Surrogate-model predictions for known or invented materials

When an O monovacancy in Ag<sub>2</sub>AlO<sub>4</sub>Sc (space group P2/c) is calculated with ML-DD-RSH-CAM (remark: further charges may be stable), the charge-state transition level (+1/0) referenced to the VBM is 2.16 eV. We ran ML-hybrid DFT (HSE06) on I substituting for Te in GeInTe<sub>3</sub> (space group P-31m) (remark: further charges may be stable) and found that its charge-state transition level (+1/0) referenced to the VBM is 0.99 eV. We ran ML-hybrid DFT (HSE06) on antisite N on the Si sublattice in AgGe<sub>2</sub>N<sub>6</sub>NaSi<sub>2</sub> (space group Cmc2<sub>1</sub>) (remark: further charges may be stable) and found that its charge-state transition level (+1/0) referenced to the VBM is 0.88 eV. When a N monovacancy in AgB<sub>26</sub>N<sub>27</sub> (space group Cm) is calculated with ML-hybrid DFT (HSE06) (remark: further charges may be stable), the charge-state transition level (+1/0) referenced to the VBM is 1.59 eV. We ran ML-r2SCAN with HSE06 band edges on Cr substituting for Mg in Al<sub>2</sub>C<sub>2</sub>Mg (space group P-3m1) (remark: further charges may be stable) and found that its charge-state transition level (+1/0) referenced to the VBM is 0.51 eV. When antisite S on the La sublattice in K<sub>2</sub>La<sub>2</sub>S<sub>6</sub>U (space group C2/m) is calculated with ML-r2SCAN with HSE06 band edges (remark: further charges may be stable), the charge-state transition level (+1/0) referenced to the VBM is 0.81 eV. We ran ML-r2SCAN with HSE06 band edges on O substituting for P in BaP<sub>8</sub> (space group P-1) (remark: further charges may be stable) and found that its charge-state transition level (+1/0) referenced to the VBM is 0.52 eV. We ran ML-r2SCAN with HSE06 band edges on interstitial Hg in BeHg<sub>3</sub>Sc<sub>2</sub>Se<sub>10</sub>Tl<sub>6</sub> (space group P1) (remark: further charges may be stable) and found that its charge-state transition level (+1/0) referenced to the VBM is 1.08 eV. When F substituting for O in Ag<sub>2</sub>SO<sub>3</sub> (silver sulfite) (space group P2<sub>1</sub>/c) is calculated with ML-hybrid DFT (HSE06) (remark: further charges may be stable), the charge-state transition level (+1/0) referenced to the VBM is 1.80 eV. When interstitial H in GeSb2Te4 (space group R3m) is calculated with ML-hybrid DFT (HSE06) (remark: further charges may be stable), the charge-state transition level (+1/0) referenced to the VBM is 0.30 eV. We ran ML-r2SCAN with HSE06 band edges on an O monovacancy in CuO<sub>5</sub>Sr<sub>4</sub> (space group P4<sub>2</sub>/mmc) (remark: further charges may be stable) and found that its charge-state transition level (+1/0) referenced to the VBM is 1.89 eV. We ran ML-r2SCAN+rVV10 with HSE06 band edges on H in an interstitial position in PtS<sub>2</sub> (platinum disulfide) (space group P-3m1) (remark: further charges may be stable) and found that its charge-state transition level (+1/0) referenced to the VBM is 0.88 eV. When C substituting for O in BKNa<sub>2</sub>O<sub>3</sub> (space group Pmmn) is calculated with ML-DD-RSH-CAM (remark: further charges may be stable), the charge-state transition level (+1/0) referenced to the VBM is 3.04 eV. When interstitial H in MgHg3Te4 (space group P-43m) is calculated with ML-hybrid DFT (HSE06) (remark: further charges may be stable), the charge-state transition level (+1/0) referenced to the VBM is 0.78 eV. When interstitial Zn in Li<sub>4</sub>N<sub>12</sub>P<sub>6</sub>Zn (space group I-43m) is calculated with ML-hybrid DFT (HSE06) (remark: further charges may be stable), the charge-state transition level (+1/0) referenced to the VBM is 3.95 eV. We ran ML-r2SCAN with HSE06 band edges on interstitial Sc in YScO3 (space group Ibca) (remark: further charges may be stable) and found that its charge-state transition level (+1/0) referenced to the VBM is 4.72 eV.